Estimates from a network trained on simulations for possibly hypothetical materials

ML-r2SCAN+U run on NaFeCl3 (Pnma), absolute temperature 300 K finished: lattice thermal conductivity κl in the absence of isotopic disorder = 1.20 W/mK